Machine-learning estimates, not calculations

Crystal & Symmetry & System & Theory & Remark & +1/0 transition level relative to the CBM (downward) [eV] \\
\hline
HfO2 & Pca21 & single Si atom replacing Hf in the first coordination shell of one In atom in place of a host Hf atom & ML-estimated HSE06 & shallow levels aren't counted & 5.45 \\